ML estimates for known or invented materials (not calculations).

ML-r²SCAN gives La6Er2Zn2Sn2Au3 (P4/mmm) a plasma energy ħω_p of 2.6 eV. ML-r²SCAN gives Y5In15Ga18Ag6Rh11 (R3m) a plasma energy ħω_p of 3.0 eV.